Predictions of a model fitted to DFT (not simulated directly)

With ML-r2SCAN meta-GGA, we obtain for Mo$_{2}$C in contact with InGaAs$_{2}$(001) an interfacial energy per unit area (γ$_{int}$) of 1.57 J/m^2.

Calculations on Sr₂CoWO₆ (space group No. 2) with ML-r2SCAN+U (remark: without LO-TO splitting) yield a highest-frequency Γ mode without LO–TO splitting of 835 cm^-1.

Calculations on a trigonal CaMg$_{2}$As$_{2}$(0001)/orthorhombic LaYO$_{3}$(100) stack, fit 2 with ML-r2SCAN+rVV10 with HSE06 band edges yield a valence-band offset (CaMg$_{2}$As$_{2}$ minus LaYO$_{3}$) of 3.11 eV.

With ML-r2SCAN+rVV10, we obtain for Sb(0001) on GaPO4(01−12) (berlinite structure) (remark: this method failed a lab check) a W$_{sep}$ of 0.29 J/m^2.

Calculations on barium on the arsenic site in CdSiAs$_{2}$ (space group Pca2$_{1}$, no. 29) with ML-HSE06 hybrid DFT (remark: further charges may be stable) yield a (0/+) thermodynamic transition level above the valence band edge of 0.79 eV.

With ML-r2SCAN+rVV10 with HSE06 band edges, we obtain for a tetragonal LaOCl(001)/orthorhombic MgB$_{7}$(010) stack a valence-band offset (LaOCl minus MgB$_{7}$) of -3.48 eV.

With ML-r2SCAN+rVV10, we obtain for C$_{14}$H$_{10}$N$_{8}$S$_{2}$ (space group P-1, no. 2) an average electron effective mass of 4.7 m_e.

Calculations on La$_{10}$Hf$_{2}$Zr$_{3}$Te$_{5}$O$_{20}$ (space group Pbcm, no. 57) with ML-DD-RSH-CAM with spin-orbit coupling yield an estimated E$_{g}$ of 2.44 eV.

Calculations on Na$_{2}$Ir$_{2}$O$_{7}$ (space group Imma, no. 74) with ML-r2SCAN meta-GGA yield a shear modulus of 78 GPa.

With ML-HSE06 hybrid DFT, we obtain for Rb$_{9}$La$_{4}$Nb$_{9}$B$_{2}$O$_{36}$ (space group P-6, no. 174) an estimated E$_{g}$ of 4.00 eV.

With ML-r2SCAN meta-GGA, we obtain for La$_{3}$O$_{3}$(O$_{2}$)$_{2}$ (space group Cm, no. 8) a formation energy from the elements of -2.75 eV atom⁻¹.

Calculations on monolayer SnS on PdBi2 with ML-r2SCAN+rVV10 yield an unrelaxed work of separation W$_{sep}$ of 0.41 J/m^2.

Calculations on Pm-3m KMgF3(100) on P4/nmm LaSF(001) with ML-r2SCAN+rVV10 with HSE06 band edges yield a valence-band offset (KMgF$_{3}$ minus LaSF) of -2.55 eV.

Calculations on amorphous Fe68B18P9Co5 with ML-r2SCAN meta-GGA (remark: a learned potential made the glass) yield an energy of formation from the elements of -0.05 eV atom⁻¹.

Calculations on the (10-1) face of LiAgSn$_{2}$F$_{10}$·2H$_{2}$O (space group C2/m, no. 12) with ML-r2SCAN meta-GGA yield an ionization energy of 7.17 eV.

Calculations on a native oxygen interstitial in SrLa$_{3}$RuO$_{9}$ (space group Fdd2, no. 43) with an ML model of the study of a defect (r2SCAN, against HSE06's band edges) (remark: further charges may be stable) yield a mid-gap defect formation energy in the most favourable chemical-potential limit of 1.52 eV.